# A fitted model's guesses for real and hypothetical materials (not calculations)

the Ag (001)–TaC (110) interface was studied in ML-r2SCAN+rVV10 (remark: this method failed a lab check), where its W_sep equals 2.5 J/m^2. Within ML-DFT-r2SCAN, amorphous Pt70Co16B5P9 (remark: a learned potential made the glass) is found to have a density of 15.0 g/cm^3. Within ML-r2SCAN+U, Cs2VF6 (space group Cmcm) is found to have a bulk modulus B0 of 23 GPa. monolayer Sb2Te3 on ZrSiTe was studied in ML-r2SCAN+rVV10, where its unrelaxed interfacial cleavage energy equals 0.3 J/m^2. The (11-22) surface of Fe35Co7Ni9Pt21 (space group P-6m2) was studied in ML-DFT-r2SCAN, where its E_surf equals 2.2 J/m^2. Within an ML model of the study of a defect (r2SCAN, against HSE06's band edges, with one trapped carrier's self-interaction removed), germanium-site antimony in GeMgO3 (space group Cmcm) (remark: further charges may be stable) is found to have an E_f(defect) at EF = (EV + EC)/2 for the most favorable chemical potentials of -0.1 eV. Within ML-r2SCAN+rVV10, Bi4Hf2O24Te4Th (space group P-31m) is found to have an estimated energy gap of 2.8 eV. Within ML-DFT-r2SCAN, amorphous As62Al23La15 oxide (remark: a learned potential made the glass) is found to have a ΔE_form of -2.4 eV per atom.